Estimated by a model fitted to DFT

## monoclinic HfO2, extra, interstitial H atom next to a Ni_i interstitial
ML-predicted HSE06 results
complex binding energy, H_i(-1) + Ni_i(-1) → H_i–Ni_i(-2): 0.22 eV

## α-Al2O3, interstitial Cl next to interstitial N
surrogate HSE06 results
remark: shallow levels aren't counted
transition level above valence band (+3/+2): 0.59 eV